Machine-learning estimates, not calculations

4H-SiC, nearest-neighbor pair of W in place of one C atom and Sc at a Si site
functional: estimated HSE06
remark: shallow levels aren't counted
E(+1/0) − E_VBM: 2.34 eV

HfO2 in Pca21, Ti_Hf-Mn_i pair
functional: ML-estimated HSE06
remark: shallow levels aren't counted
location of ε(+1/0) above the valence band edge: 3.53 eV

wurtzite GaN, Fe substituting for Ga paired with interstitial C at nearest-neighbour distance
functional: ML-HSE06
remark: shallow levels aren't counted
ε(+2/+1) referenced to the valence band edge: 0.67 eV

ZB GaAs, P substituting for Ga and the Cl interstitial on neighbouring sites
functional: ML-HSE06
remark: shallow levels aren't counted
ε(+1/-1) referenced to the valence band edge: 1 eV

monoclinic ZrO2, nearest-neighbour configuration of Y at a site normally held by Zr and one Ba atom in place of a host Zr atom
functional: ML-estimated HSE06
remark: shallow levels aren't counted
+1/0 ionization level above the VBM: 0.48 eV

c-BAs, Ga_As-Sr_B complex
functional: ML-predicted HSE06
remark: shallow levels aren't counted
0/-1 charge-state transition energy above the VBM: 0.66 eV

rutile SnO2, first-neighbour pair formed by N occupying one O site and N on the O sublattice
functional: ML-predicted HSE06
remark: shallow levels aren't counted
0/-1 ionization level above the VBM: 2.6 eV

hafnon, HfSiO4, Nb_Si-W_Hf pair
functional: estimated HSE06
remark: shallow levels aren't counted
energy of the +3/+2 transition above the valence band top: 2.53 eV

ZnTe in F-43m, P on Zn's site next to interstitial vanadium (V, which isn't a vacancy)
functional: ML-estimated HSE06 hybrid DFT
remark: shallow levels aren't counted
transition level above valence band (0/-1): 2.1 eV

wurtzite AlN, Mo_Al substitution paired with a Co_i interstitial
functional: surrogate HSE06
remark: shallow levels aren't counted
+2/+1 level, VBM-referenced: 2.51 eV

HfZrO4 in Pc, interstitial Li with Y on the Hf sublattice as its nearest neighbour, an ordered alloy
functional: ML-HSE06
remark: shallow levels aren't counted
ε(+1/0) − E_V: 0.47 eV

2H-WSe2 in P63/mmc, Sc at a W site paired with Ta substituting for W
functional: ML-estimated HSE06
remark: shallow levels aren't counted
transition level for 0/-1 relative to the VBM: 0.5 eV

α-quartz SiO2, Re on Si's site next to a vacancy of O
functional: ML-predicted HSE06
remark: shallow levels aren't counted
+2/+1 charge-state transition energy above the VBM: 2.32 eV

silicon, extra, interstitial Si atom beside a Li interstitial
functional: ML-predicted HSE06
remark: shallow levels aren't counted
transition level above valence band (+3/+1): 0.13 eV

monoclinic Ga2O3, extra Li atom between lattice sites with a single La atom replacing Ga as its nearest neighbour
functional: ML-estimated HSE06
remark: shallow levels aren't counted
+2/+1 ionization level above the VBM: 0.34 eV

rutile GeO2 in P42/mnm, Fe on Ge's site next to interstitial Cu
functional: ML-estimated HSE06
remark: shallow levels aren't counted
transition level above valence band (+2/+1): 0.6 eV